Estimates, from a fitted model

Columns: ML-estimated band gap [electronvolts]; ML-estimated shear modulus [GPa]; ML-estimated highest optical mode frequency [cm⁻¹]
AgAuHgGeSe$_{4}$ (#82), 0.71 14 267
Sr$_{0.1}$Pb$_{0.9}$Te$_{0.45}$Se$_{0.35}$S$_{0.2}$, 0.51 24 130
KCu$_{3}$Se$_{2}$, 1.2 16 218
Ge2As2Te2S3, 1.3 17 338
KNb$_{0.95}$Ta$_{0.05}$O$_{3}$ (#148), 3.7 37 877
Ta$_{2}$CuPb$_{3}$Cl$_{3}$F$_{15}$, 3.4 16 720
K$_{3}$Fe$_{6}$IO$_{10}$, 1.8 28 757
Fe$_{2}$Si$_{3}$, 0.57 120 492
Tl0.9In0.66Sn0.34Se2, 1.5 13 226
CaIr$_{0.75}$Pt$_{0.25}$O$_{3}$, 0.27 61 687
Li$_{3.9}$Fe$_{1.1}$TeO$_{6}$, 2.5 59 726
La$_{1.99}$Gd$_{0.01}$O$_{2}$S, 4.5 53 407
ZnAgCuSnSe4, 1.0 20 237
Hf$_{0.1}$Ti$_{0.9}$Fe$_{2}$O$_{5}$, 2.0 75 769
Y$_{2}$NiS$_{4}$, 1.3 36 378
BaLi$_{2}$GeTe$_{4}$, 1.2 12 334
TmAs$_{0.98}$Nb$_{0.02}$O$_{4}$, 5.5 62 908
Ho$_{25}$O$_{39}$Sc, 5.4 68 616
Rb5MnPd2Cl15, 1.6 7.6 353
La4Mg2ZrS10, 2.3 35 389
Ba3W2Se7, 0.9 19 288
GaNd$_{2}$As$_{3}$, 0.56 43 234
Rb4Ga4P19, 1.8 17 504
CuAl0.3Ga0.7Te2, 1.5 25 306
BaLaSi$_{4}$N$_{7}$, 4.6 100 1050
TlInO$_{2}$, 2.4 34 506
Si$_{0.068}$N$_{0.687}$Ge$_{0.229}$Sn$_{0.016}$, 3.7 90 1194
Dy$_{4}$Sn(SeO)$_{4}$, 1.2 40 536
MgMoH8C2N2O4, 3.6 14 3159
KTb$_{2}$RbS$_{4}$, 3.7 28 274
Cs2CuBi8Se14, 0.46 16 199
Sr2GeO3F2, 5.6 38 815